# Properties predicted by machine learning for materials that may not exist (not simulated directly)

| compound | method | interfacial energy σ [J m⁻²] |
|---|---|---|
| 3C-SiC(001) covered by Fe2B | ML-DFT-r2SCAN | 3.02 |
| ZnTe(110) covered by TiAl2 | ML-DFT-r2SCAN | 1.10 |
| RhBi2 on AlN(000-1) | ML-DFT-r2SCAN | 2.25 |
| SiGe(001) covered by HfC | ML-DFT-r2SCAN | 1.31 |